Output of a DFT surrogate for known or invented materials

OsNa2Rb2O6 in C2/m
functional: ML-DFT-r2SCAN
total (electronic + ionic) dielectric constant: 10.2

Rh2Ce2O7 in Fd-3m
functional: ML-DFT-r2SCAN
total (electronic + ionic) dielectric constant: 22.1

Co2Nb2O7 in C2/m
functional: ML-DFT-r2SCAN
total (electronic + ionic) dielectric constant: 15.2

PbGe2S6 in P-31m
functional: ML-DFT-r2SCAN
total (electronic + ionic) dielectric constant: 20.9

Ba3Lu2O5F2 in I4/mmm
functional: ML-DFT-r2SCAN
total (electronic + ionic) dielectric constant: 25.0

V2Ti2ScCs4O12 in Amm2
functional: ML-DFT-HSE06
total (electronic + ionic) dielectric constant: 12.5

Li3Y2H3F12 in Cmmm
functional: ML-r2SCAN0
total (electronic + ionic) dielectric constant: 6.8

WHfCrO6 in C2/c
functional: ML-r2SCAN+U and HSE06
total (electronic + ionic) dielectric constant: 22.6

ZnSn(BO3)2 in R-3
functional: ML-r2SCAN, with HSE06's ε∞
total (electronic + ionic) dielectric constant: 9.6

InAuSe2 in P-42_1m
functional: ML-r2SCAN and r2SCAN+rVV10
total (electronic + ionic) dielectric constant: 10.3

UOBr4 in I4
functional: ML-r2SCAN and r2SCAN+rVV10
total (electronic + ionic) dielectric constant: 8.5

K6Si4Ge2O15 in Pmm2
functional: ML-DFT-r2SCAN
total (electronic + ionic) dielectric constant: 6.6